Rough figures, taken from calculations and perturbed at random

approximate HSE run on alpha-gallium nitride, complex of scandium incorporated on the gallium sublattice and scandium incorporated on the gallium sublattice finished: binding energy (Fermi level at the valence band maximum, positive means attraction) = 0.06 eV
approximate HSE run on zinc-blende indium phosphide, phosphorus-vacancy-assisted migration of phosphorus-site nitrogen, +1 charge state finished: migration barrier for 3D percolation = 2.19 eV
approximate r²SCAN run on rock-salt magnesium oxide, migration of the nitrogen interstitial, -1 charge state finished: migration barrier for 3D percolation = 1.51 eV
approximate HSE run on hafnon (hafnium silicate), complex of a silicon antisite on the hafnium site and a silicon antisite on the hafnium site (remark: Si_Hf–Si_Hf(+4) may not be converged; the host may rearrange around Si_Hf(+2)) finished: binding energy ((Si_Hf-Si_Hf)^{••••} from Si_Hf^{••} + Si_Hf^{••}, positive means attraction) = 1.33 eV
approximate HSE run on wurtzite AlN (P63mc), Hf on Al's site next to a vacancy of Al finished: acceptor level (0/−1) below Ec = 3.74 eV
approximate HSE run on zinc-blende gallium phosphide (F-43m), complex of nitrogen incorporated on the phosphorus sublattice and silicon incorporated on the gallium sublattice finished: binding energy (Fermi level at the valence band maximum, positive means attraction) = -0.1 eV
approximate HSE run on β-Ga2O3 (C2/m), N on O's site next to S on O's site finished: binding energy (Fermi level in the middle of the gap, positive means attraction) = 1.3 eV
approximate HSE run on beta-silicon nitride (P63/m), complex of carbon incorporated on the silicon sublattice and hafnium incorporated on the silicon sublattice (remark: some electrons of C_Si–Hf_Si(-4) may be the host's own; C_Si–Hf_Si(-4) may not be converged) finished: transition level (−3/−4) above Ev = 5.77 eV
approximate HSE run on HZO (Pc), complex of carbon incorporated on the oxygen sublattice and yttrium incorporated on the zirconium sublattice, an ordered alloy (remark: the host may rearrange around C_O–Y_Zr(+3)) finished: triple donor level (+3/+2) above Ev = 2.5 eV
approximate HSE run on monoclinic HfO2 (P21/c), Lu on Hf's site next to Zr on Hf's site finished: binding energy (Fermi level at the host's own trapped hole's level, positive means attraction) = 0.25 eV
approximate HSE run on monoclinic ZrO2 (P21/c), Nb on Zr's site next to interstitial H finished: binding energy ((Nb_Zr-H_i)^{×} from Nb_Zr^{•} + H_i′, positive means attraction) = 0.63 eV
approximate HSE run on hexagonal boron nitride, complex of magnesium incorporated on the boron sublattice and silicon incorporated on the boron sublattice finished: double donor level (+2/+1) above Ev = 0.14 eV
approximate HSE run on theta-alumina, complex of magnesium incorporated on the aluminum sublattice and magnesium incorporated on the aluminum sublattice finished: binding energy ((Mg_Al-Mg_Al)^{•} from Mg_Al^{×} + Mg_Al^{•}, positive means attraction) = 0.6 eV
approximate HSE run on c-silicon, complex of phosphorus on a lattice site and the silicon self-interstitial (remark: the host may rearrange around P_Si–Si_i(+3); P_Si–Si_i(+1) has rearranged away from the named sites; at or just beyond a band edge in HSE06) finished: transition level (+3/+1) above Ev = -0.35 eV
approximate HSE run on 4H-silicon carbide, complex of a silicon antisite on the carbon site and the carbon self-interstitial (remark: Si_C–C_i(+4) has rearranged away from the named sites; Si_C–C_i(+4) may not be converged; Si_C–C_i(+2) has rearranged away from the named sites) finished: transition level (+4/+2) above Ev = 1.68 eV
approximate HSE run on C (Fd-3m), Sn on C's site next to interstitial C (remark: Sn_C–C_i(0) may not be converged) finished: binding energy ((Sn_C-C_i)^{×} from Sn_C^{×} + C_i^{×}, positive means attraction) = 2.19 eV